compound & space group & theory & estimated Eg (direct) [eV] \\
\hline
Rb3NpP2O8 & P2_1/m, #11 & ML-r2SCAN+U & 2.66 \\
Cs2AsSe2 & P212121 & ML-hybrid DFT (HSE06) & 2.42 \\
SrK6Cl8 & I4/mmm, #139 & ML-r2SCAN+rVV10 & 5.83 \\
Mg2SiTe4 & I-42m, #121 & ML-hybrid DFT (HSE06) & 2.71 \\
MoInGd2Ca3N7 & P-1, #2 & ML-DFT (r2SCAN) & 1.30 \\
LiLaCdSe3 & Pnma, #62 & ML-hybrid DFT (HSE06) & 2.58 \\
CoRuF6 & P23, #195 & ML-DFT (r2SCAN) & 0.60 \\
In5P3S3 & Pmm2, #25 & ML-HSEsol & 1.61 \\
SiH4 (silicon tetrahydride) & P2_12_12_1, #19 & ML-HSE06+D3 & 7.38 \\
Mg2Si5O12 & I222, #23 & ML-r2SCAN+U & 5.62 \\
TiGe30N46 & R-3 & ML-DFT (r2SCAN) & 1.64 \\
Th2CeBa3P6 & Fm-3m, #225 & ML-hybrid DFT (HSE06) & 0.99 \\
SbAsS4 & C2, #5 & ML-r2SCAN+rVV10 & 1.86 \\
Fr9Sc2Hg2Sb4AsSe2 & P-3m1 & ML-hybrid DFT (HSE06) & 1.43 \\
C23H28NO3P & P1, #1 & ML-hybrid DFT (HSE06) & 4.65 \\
Lu5S2O12 & C2/m, #12 & ML-DFT (r2SCAN) & 0.90 \\
RhIr3Se6 & P-1 & ML-hybrid DFT (HSE06) & 0.96 \\
In2Hf4SrBP4N5 & I-42m, #121 & ML-DFT (r2SCAN) & 0.71 \\
BiYSrBaO6 & P4_2/n, #86 & ML-hybrid DFT (HSE06) & 3.97 \\
TiZr7Y8Cs8N16O8 & R3m, #160 & ML-hybrid DFT (HSE06) & 2.24 \\
Al2MoO4(SeO3)2 & Amm2 & ML-DFT (r2SCAN) & 3.57 \\
NpCs2Se4Br2 & C2/m, #12 & ML-r2SCAN+rVV10 & 0.92 \\
PdNi2Na2O6 & C2/m, #12 & ML-hybrid DFT (HSE06) & 2.50 \\
PuEuBa2O6 & P2_1/c, #14 & ML-r2SCAN+U & 0.93 \\